formula	space group	system	theory	remark	IP [eV]
C₄H₁₂N₁₂Na₂O₆	C2/m, monoclinic	(110) surface, from the bulk band edges	ML-HSE06	-	7.03
C₂H₄TbN₈O₂	P1̄, triclinic	(011̄) surface, from the bulk band edges	ML-r²SCAN+rVV10	4f levels left out	6.77
zinc iodide	P3̄m1, trigonal	(101̄0) surface, from the bulk band edges	ML-r²SCAN+rVV10	-	6.47
Ta3TiSn4PdAu3	F-43m	(100) surface, from the bulk band edges	ML-r2SCAN	-	4.61
terbium disilicate	C2/m, monoclinic	(010) surface, from the bulk band edges	ML-r2SCAN	4f levels left out	5.46
Ba₂Zn₂As₃	C2/m, monoclinic	(111) surface, from the bulk band edges	ML-r2SCAN	-	2.79
RaMn₂N₂	I4/mmm, tetragonal	(213) surface, from the bulk band edges	ML-HSE06	-	2.96
YMgAuSO2	C2/m	(20-1) surface, from the bulk band edges	ML-r²SCAN+U	-	5.35